# Predictions of a model fitted to DFT for real and hypothetical materials (not first-principles results)

SrY2O4(001) (Pnma) grown on PrOCl(001) (P4/nmm) / ML-r2SCAN+rVV10 (remark: this method failed a lab check) / work of separation 0.68 J/m²
Ru7B3(10-10) (P63mc) grown on AgYO2(01-12) (R-3m) / ML-r2SCAN+rVV10 (remark: this method failed a lab check) / work of separation 1.99 J/m²
TaC(100) (Fm-3m) grown on HfMo2(111) (Fd-3m) / ML-r2SCAN+rVV10 (remark: this method failed a lab check) / work of separation 4.04 J/m²
Pm-3m TbHg(100) on Pbcn Rh2S3(100) / ML-r2SCAN+rVV10 (remark: this method failed a lab check) / work of separation 3.62 J/m²
Ba5Sb4(100) (Cmce) grown on ZnSnP2(100) (I-42d) / ML-r2SCAN+rVV10 (remark: this method failed a lab check) / work of separation 1.22 J/m²
F-43m InAs(100) on Pnma Sr2Sn(101) / ML-r2SCAN+rVV10 (remark: this method failed a lab check) / work of separation 1.46 J/m²
Fm-3m Co2MnGa(110) on I4/mcm Mo5Si3(110) / ML-r2SCAN+rVV10 (remark: this method failed a lab check) / work of separation 4.43 J/m²
Ni3S2(10-11) (R32) grown on Co2B(211) (I4/mcm) / ML-r2SCAN+rVV10 (remark: this method failed a lab check) / work of separation 2.50 J/m²